Neural-network predictions (not simulated directly).

| Crystal | Functional | n-type barrier height [eV] |
|---|---|---|
| CuZn (110) on a CaO (110) substrate | ML-r2SCAN+rVV10 with HSE06 band edges | 2.11 |
| Bi (0001) on a PbF2 (110) substrate | ML-r2SCAN+rVV10 with HSE06 band edges | 2.53 |